Learned estimates of DFT results (not simulated directly):

At the ML-r²SCAN level, W₂Mn₂CuCo₂Si₂ (space group Cmmm) shows a K0 of 219 GPa.
At the ML-r²SCAN level, Nb3ZnRu4 (space group Pmmm) shows a K0 of 239 GPa.
According to ML-r2SCAN+rVV10 with HSE06 band edges, P31c Si3N4(10-10) on Fm-3m PbS(100), fit 2 has a valence band discontinuity ΔEv (positive if higher in Si₃N₄) of -1.81 eV.
According to ML-r2SCAN+rVV10 with HSE06 band edges, Zn(0001) on Al2O3(100) (β-gallia structure) has a ΦBn of 2.68 eV.
According to ML-r2SCAN+rVV10 with HSE06 band edges, rhombohedral MoS₂(0001) contacted by PtSn₂(110) (remark: this method failed a lab check) has a ΦBn of 0.47 eV.
At the ML-r2SCAN+rVV10 with HSE06 band edges level, SiC(110) (F4̄3m) contacted by TaB(001) (remark: this method failed a lab check) shows a ΦBn of 0.61 eV.
At the ML-r2SCAN+U and HSE06 level, CaVZnCrI₂F₁₂ (space group P1̄) shows an ε_inf of 2.69.
At the ML-r2SCANh level, Ca₂MgS₃ (space group Pnma) shows a low-frequency dielectric constant of 11.7.
At the ML-r2SCAN+U level, NiPt₂F₈ (space group C2/m) shows an effective mass (holes) of 5.5 mₑ.
At the ML-r2SCAN+rVV10 level, the Hf(0001)/Sb₂TeSe₂(0001) interface (remark: this method failed a lab check) shows a work of separation of 2.28 J/m^2.
At the ML-r²SCAN level, Mg2ZrNbN4 (space group P2/m) shows a plasma energy of 4.15 eV.
At the ML model of the study of adsorption in HSE06+D4 (starting from r2SCAN's structures) level, the (0001) surface of BaMnTeO6 (space group P312) shows an energy of adsorption of H₂O from the D4-corrected HSE06 hybrid functional of -1.20 eV.
According to ML-r²SCAN, a dilute Sc solute in Ta (space group P4132) has an impurity solution energy relative to its pure element of 0.52 eV.
According to ML-r²SCAN, melt-quenched amorphous Zr₆₄Ta₁₉Cu₆Si₁₁ (at.%) (remark: a learned potential made the glass; the modulus is about 15% above a fully relaxed glass's) has an E-modulus of 92 GPa.
According to ML-r²SCAN, the Hf₆Ge₂O (212) surface (space group P4/mnc) has a workfunction of 3.75 eV.
According to ML-r²SCAN, the BaK₃Ga₄ (001) surface (space group P4/mmm) has an E_surf of 0.24 J/m^2.